Ga vacancy migration in Li$_4$Sc$_3$Ga$_3$Mo$_2$O$_{17}$ in R3m (ion charge: 2, path: the easiest) was studied in ML-r²SCAN on a learned potential's paths, where its barrier height for migration equals 1.58 eV. Within ML-r²SCAN on a learned potential's paths, O migration by the vacancy mechanism in Hf3O in R-3c (path: the easiest) is found to have a barrier height for migration of 2.41 eV. Sr hopping between interstitial positions in SrHf$_3$SnAu$_6$O$_{18}$ in I4/mmm (ion charge: 2, path: the easiest) was studied in ML-r²SCAN on a learned potential's paths, where its barrier height for migration equals 1.59 eV. Mg hopping between interstitial positions in Mg$_6$Ag$_3$Hg$_4$Ge$_2$P$_9$ in P1 (ion charge: 2, path: the easiest) was studied in ML-r²SCAN on a learned potential's paths, where its barrier height for migration equals 0.69 eV. B migration by the interstitial mechanism in MoB3As5 in P63mc (charge: 2, path: the easiest) was studied in ML-r²SCAN on a learned potential's paths, where its barrier height for migration equals 0.78 eV. Ag migration by the vacancy mechanism in AgGa3Sb2Te2 in P-4m2 (charge: 1, path: the easiest) was studied in ML-r²SCAN+rVV10 on a learned potential's paths, where its barrier height for migration equals 0.75 eV. Within ML-r²SCAN+rVV10 on a learned potential's paths, Sr hopping between interstitial positions in SrS$_2$ (strontium disulfide) in I4/mcm (ion charge: 2, path: the easiest) is found to have a barrier height for migration of 0.36 eV. Within ML-r²SCAN on a learned potential's paths, S vacancy migration in Sc$_6$GeS$_4$ in Cmcm (path: the easiest) is found to have a barrier height for migration of 2.45 eV. Within ML-r²SCAN on a learned potential's paths, Ba hopping between interstitial positions in Ba$_2$Mn$_2$OTe$_2$F$_2$ in I4/mmm (ion charge: 2, path: the easiest) is found to have a barrier height for migration of 0.71 eV. S hopping between interstitial positions in ordered Zn$_{0.75}$Mg$_{0.25}$S in Cc (path: the easiest) was studied in ML-r²SCAN on a learned potential's paths, where its barrier height for migration equals 0.48 eV. Within ML-r²SCAN on a learned potential's paths, Cu migration by the vacancy mechanism in Cu4BaP10 in R3m (charge: 1, path: the easiest) is found to have a barrier height for migration of 1.12 eV. Ac hopping between interstitial positions in Ac$_2$ONI in I$\bar{4}$m2 (ion charge: 2, path: the easiest) was studied in ML-r²SCAN+U on a learned potential's paths, where its barrier height for migration equals 1.01 eV. Within ML-HSE06 on a learned potential's paths, Cu hopping between interstitial positions in BaCuYO$_3$ in Cmcm (ion charge: 1, path: the easiest) is found to have a barrier height for migration of 0.33 eV. Na migration by the vacancy mechanism in RbNaZn3O4 in Cm (charge: 2, path: the easiest) was studied in ML-r²SCAN on a learned potential's paths, where its barrier height for migration equals 0.85 eV. Within ML-r²SCAN on a learned potential's paths, K vacancy migration in KNbP$_2$O$_8$ in P6$_3$22 (ion charge: 1, path: the easiest) is found to have a barrier height for migration of 1.10 eV. Within ML-r²SCAN on a learned potential's paths, O vacancy migration in Lu$_2$MoO$_6$ in I$\bar{4}$2m (ion charge: -2, path: the easiest) is found to have a barrier height for migration of 0.57 eV. Se hopping between interstitial positions in MgSe (magnesium selenide) in F$\bar{4}$3m (path: the easiest) was studied in ML-r²SCAN+rVV10 on a learned potential's paths, where its barrier height for migration equals 0.40 eV. O migration by the vacancy mechanism in Cs2NiInO4 in Cmc21 (charge: -2, path: the easiest) was studied in ML-HSE06 on a learned potential's paths, where its barrier height for migration equals 0.79 eV. Within ML-r²SCAN+rVV10 on a learned potential's paths, Se migration by the vacancy mechanism in P2Se3 in Pnma (charge: -2, path: the easiest) is found to have a barrier height for migration of 0.67 eV. Ba vacancy migration in BaTiSi$_3$O$_9$ in I$\bar{4}$m2 (ion charge: 2, path: the easiest) was studied in ML-r²SCAN on a learned potential's paths, where its barrier height for migration equals 1.90 eV. Within ML-r²SCAN on a learned potential's paths, Zn vacancy migration in Zn$_3$Co in Fm$\bar{3}$m (path: the easiest) is found to have a barrier height for migration of 0.30 eV. Cd hopping between interstitial positions in Cd$_2$H$_3$F in P4$_2$/mnm (ion charge: 2, path: the easiest) was studied in ML-HSE06 on a learned potential's paths, where its barrier height for migration equals 0.30 eV. Al migration by the interstitial mechanism in Al in Fd-3m (path: the easiest) was studied in ML-r²SCAN on a learned potential's paths, where its barrier height for migration equals 0.11 eV. O vacancy migration in Cd$_3$GeO in Pm$\bar{3}$m (ion charge: -2, path: the easiest) was studied in ML-r²SCAN on a learned potential's paths, where its barrier height for migration equals 1.80 eV. Ca vacancy migration in CaLa$_2$O$_4$ in Pnma (ion charge: 2, path: the easiest) was studied in ML-HSE06 on a learned potential's paths, where its barrier height for migration equals 0.83 eV. Within ML-r²SCAN on a learned potential's paths, Ba vacancy migration in Ba$_2$Hf$_7$S$_{16}$ in R$\bar{3}$ (ion charge: 2, path: the easiest) is found to have a barrier height for migration of 1.18 eV. Pd vacancy migration in Sr$_2$PdP in P2$_1$/m (path: the easiest) was studied in ML-r²SCAN on a learned potential's paths, where its barrier height for migration equals 1.28 eV. Within ML-r²SCAN on a learned potential's paths, Sr migration by the vacancy mechanism in SrAs2Cl6 in P-31m (charge: 2, path: the easiest) is found to have a barrier height for migration of 1.17 eV. Bi vacancy migration in Bi$_2$Te$_2$Se in P2$_1$2$_1$2 (ion charge: 3, path: the easiest) was studied in ML-HSE06 on a learned potential's paths, where its barrier height for migration equals 1.05 eV. Ir hopping between interstitial positions in Cr$_2$RhIr in P6/mmm (path: the easiest) was studied in ML-r²SCAN on a learned potential's paths, where its barrier height for migration equals 0.89 eV. Within ML-HSE06 on a learned potential's paths, Ge hopping between interstitial positions in AuInGeTe$_4$ in I$\bar{4}$ (path: the easiest) is found to have a barrier height for migration of 0.68 eV. Within ML-r²SCAN+rVV10 on a learned potential's paths, Hg hopping between interstitial positions in HgGa$_2$SnAs$_4$ in I$\bar{4}$2m (ion charge: 2, path: the easiest) is found to have a barrier height for migration of 0.63 eV.